Machine-learning estimates, not calculations

indium gallium zinc oxide (P2/m), defect pair of substitutional Mg on the Zn site and substitutional Zr on the Zn site (Mg_Zn–Zr_Zn), atomically ordered alloy by surrogate HSE → E_bind for (Mg_Zn-Zr_Zn)⁺² from Mg_Zn⁰ + Zr_Zn⁺² (energy released on pairing) 0.07 eV
4H-carborundum, defect pair of substitutional P on the Si site and a Si monovacancy (P_Si–V_Si) by ML-predicted HSE → E_bind for (P_Si-V_Si)⁻³ from P_Si⁺¹ + V_Si⁻⁴ (energy released on pairing) 1.92 eV
hafnium(IV) oxide (Pca2₁), defect pair of substitutional B on the Hf site and substitutional Zr on the Hf site (B_Hf–Zr_Hf) by estimated HSE → E_bind for Fermi energy at the conduction band edge (energy released on pairing) -0.22 eV
wurtzite aluminium nitride, defect pair of substitutional Fe on the Al site and substitutional Mo on the Al site (Fe_Al–Mo_Al) by ML-estimated HSE (remark: shallow levels aren't counted) → (+1/0) charge transition level below the CBM 2.83 eV
CuAu-I ordered In₀.₅Ga₀.₅As (P-4m2), defect pair of substitutional Na on the In site and a Ga monovacancy (Na_In–V_Ga), atomically ordered alloy by ML-HSE → E_bind for (Na_In-V_Ga)⁻¹ from Na_In⁰ + V_Ga⁻¹ (energy released on pairing) 0.98 eV
beta-gallium sesquioxide (C2/m), defect pair of substitutional Sc on the Ga site and a Ga monovacancy (Sc_Ga–V_Ga) by ML-HSE → E_bind for Fermi level at the host's own trapped hole's level (energy released on pairing) -0.61 eV
α-aluminum(III) oxide (R-3c), defect pair of substitutional S on the O site and H in an interstitial position (S_O–Hᵢ) by ML-predicted HSE → E_bind for (S_O-Hᵢ)⁺⁵ from S_O⁺⁴ + Hᵢ⁺¹ (energy released on pairing) -0.99 eV
WC-type tantalum(III) nitride (P-6m2), diffusion of the In_N-V_N complex by ML-estimated r²SCAN → migration barrier 5.09 eV
h-BN (P63/mmc), interstitial Co next to interstitial Cu by surrogate HSE (remark: shallow levels aren't counted) → (+4/+3) charge transition level above the VBM 0.04 eV
zincblende zinc telluride (F-43m), In interstitial migration, q = +1 by surrogate r²SCAN → migration barrier 1.05 eV
zincblende gallium monoarsenide (F-43m), defect pair of substitutional In on the Ga site and F in an interstitial position (In_Ga–Fᵢ) by ML-HSE → E_bind for neutral defects (energy released on pairing) 0.01 eV
Y3Al5O12 (Ia-3d), Fe migration by the interstitial mechanism, garnet, charge +2 by surrogate r²SCAN → migration barrier 0.81 eV
diamond-cubic Ge (Fd-3m), Pt on Ge's site next to interstitial H by ML-HSE → E_bind for (Pt_Ge-Hᵢ)⁻¹ from Pt_Ge⁰ + Hᵢ⁻¹ (energy released on pairing) 1.47 eV
diamond cubic elemental silicon (Fd-3m), defect pair of a substitutional Pd atom and a substitutional Pt atom (Pd_Si–Pt_Si) by ML-HSE → E_bind for (Pd_Si-Pt_Si)⁺¹ from Pd_Si⁰ + Pt_Si⁺¹ (energy released on pairing) 1.1 eV
cubic yttrium sesquioxide, defect pair of substitutional Fe on the Y site and substitutional Ge on the Y site (Fe_Y–Ge_Y) by ML-estimated HSE → E_bind for (Fe_Y-Ge_Y)⁰ from Fe_Y⁻¹ + Ge_Y⁺¹ (energy released on pairing) 0.63 eV
A-type lanthanum sesquioxide, defect pair of substitutional Fe on the La site and substitutional N on the O site (Fe_La–N_O) by ML-predicted HSE → E_bind for neutral defects (energy released on pairing) 0.63 eV